Calculated results with some random noise added

rock-salt MgO (space group Fm-3m), Al interstitial migration, q=+3 by approximate r2SCAN meta-GGA => three-dimensional migration energy 1.25 eV
4H-SiC (space group P63mc), vanadium interstitial migration, q=0, unpaired electrons: 1 by approximate r2SCAN meta-GGA (remark: The lowest form's or the saddle's largest moves, in the smaller cell and then in HSE06, add up to over 0.8 Å, so HSE06's value is less sure) => migration barrier in the (0 0 1) plane 3.28 eV
wurtzite AlN (space group P63mc), diffusion of N-site C via N vacancies, q=+2 by approximate r2SCAN meta-GGA => migration barrier in the (0 0 1) plane 3.42 eV
Si (space group Fd-3m), K migration by the interstitial mechanism, diamond-cubic, charge +1 by approximate r2SCAN meta-GGA => three-dimensional migration energy 1.76 eV
bixbyite Y2O3 (space group Ia-3), Ge interstitial migration, q=+4 by approximate r2SCAN meta-GGA => three-dimensional migration energy 2.11 eV
rhombohedral LiTaO3 (space group R3c), As interstitial migration, q=+5 by approximate r2SCAN meta-GGA (remark: The lowest form's or the saddle's largest moves, in the smaller cell and then in HSE06, add up to over 0.8 Å, so HSE06's value is less sure) => three-dimensional migration energy 3.26 eV
ordered crystalline InGaZnO4 (space group P2/m), Fe interstitial migration, q=+3, unpaired electrons: 5 by approximate r2SCAN meta-GGA => migration barrier E_m in the [0 1 0] direction 1.29 eV
wurtzite BeO (space group P63mc), Cu interstitial migration, q=0, unpaired electrons: 1 by approximate r2SCAN meta-GGA => migration barrier in the (0 0 1) plane 0.69 eV
C54 TiSi2 (space group Fddd), diffusion of Ti-site vanadium via Ti vacancies by approximate r2SCAN meta-GGA => migration barrier E_m in the [0 1 1] direction 3.99 eV
zinc-blende InP (space group F-43m), N interstitial migration, q=+1, unpaired electrons: 2 by approximate HSE06 hybrid DFT (remark: If the spin changes on the way, to 0 unpaired electrons, the barrier in r2SCAN could be as low as 1.08 eV; If the spin changes on the way, to 0 unpaired electrons, the barrier in HSE06 could be as low as 1.18 eV) => three-dimensional migration energy 1.53 eV
zinc-blende GaAs (space group F-43m), diffusion of As-site Se via As vacancies, q=+2 by approximate HSE06 hybrid DFT (remark: The guest and the vacancy have formal charges of one sign, so they may repel, and be kept together only by the definition) => three-dimensional migration energy 2.67 eV
zinc-blende ZnS (space group F-43m), P interstitial migration, q=-1 by approximate r2SCAN meta-GGA => three-dimensional migration energy 0.67 eV